This document contains no calculations or measurements, only machine-learned estimates of what each named method would give. Some random noise has been added.

Next is one Mg atom in place of a host Si atom at an interface site in the Lu/Si(110) stack (remark: an idealized interface), where ML-r2SCAN puts the segregation energy (dopant energy at the best interface site minus that inside the semiconductor) at about -1.8 eV.
Question: For S at a site normally held by Si at the buried interface of Zr3In-covered Si(001) (remark: an idealized interface), what is the interfacial segregation energy (energy at the preferred interface site, taking the semiconductor interior as zero) in ML-r2SCAN? Answer: about -3.3 eV.
Evaluating the interfacial segregation energy for Mg on the Si sublattice placed at the Pb-on-Si(111) interface (remark: an idealized interface) with ML-r2SCAN gives about -1.7 eV.
Turning to S at an interstitial site at the interface between W5Si3 (W5Si3 type) and Si(111) (remark: an idealized interface), the ML-r2SCAN interfacial segregation energy amounts to -1.7 eV.
The ML-r2SCAN minimum segregation energy (interface minus semiconductor interior, at the most favourable site) for the C_Ge substitutional defect sitting between the Hf5Si3 (Mn5Si3 type) film and the Ge(110) surface (remark: an idealized interface) is about -1.95 eV.
Modelling the NbB/Si(111) heterointerface hosting Se occupying one Si site (remark: an idealized interface) with ML-r2SCAN, one finds that the segregation energy (final minus initial energy as the dopant leaves the semiconductor interior for the best interface site) is -2.7 eV.
When an interface between Cr3Ge and Ge(111) containing a substitutional Mg atom (remark: an idealized interface) is treated with ML-r2SCAN, the interface segregation energy is -1.42 eV.
Entry for the P_Si substitutional defect at the IrO2/Si(001) interface (remark: an idealized interface): ML-r2SCAN energy of segregation (dopant at the optimal interface site minus dopant in the semiconductor) = -1.6 eV.
System: the RhSi/SiGe(001) heterointerface hosting the Cl_i defect (remark: an idealized interface); functional: ML-r2SCAN; segregation energy per atom (most stable interface position minus a position inside the semiconductor): about -2.0 eV.
For an interface between CaAl2 (relaxed from COD 1010450) and Si(111) containing one As atom in place of a host Si atom (remark: an idealized interface), the segregation energy expected from ML-r2SCAN is -1.03 eV.
If ML-r2SCAN is used for one P atom in place of a host Si atom at the plane of contact between Au (fcc) and Si(111) (remark: an idealized interface), the resulting segregation energy per atom (most stable interface position minus a position inside the semiconductor) is about -1.1 eV.
ML-r2SCAN puts the segregation energy (final minus initial energy as the dopant leaves the semiconductor interior for the best interface site) for one Ta atom in an interstitial position at the boundary between Si(111) and a film of Ni3Ge (remark: an idealized interface) at about -1.6 eV.
Here the bulk-to-interface transfer energy (dopant energy at the best interface site minus that in the semiconductor) for an interface between Zn and SiGe(110) containing the N_Si substitutional defect (remark: an idealized interface) is given by ML-r2SCAN as -1.65 eV.
For the segregation energy (best interface site versus semiconductor bulk, negative values favour pile-up) for Lu on Si(110) with a single Au interstitial at the interface (remark: an idealized interface), the ML-r2SCAN value is about -3.58 eV.
For reference, the ML-r2SCAN segregation energy (best interface site versus semiconductor bulk, negative values favour pile-up) for substitutional Al at the boundary between Si(110) and a film of NbGe2 (remark: an idealized interface) is about -1.29 eV.
Applied to the Pb (fcc)/Si(111) heterointerface hosting an interstitial Sc atom (remark: an idealized interface), ML-r2SCAN gives the interface segregation energy (lowest-energy interface site minus semiconductor bulk site) as -2.0 eV.
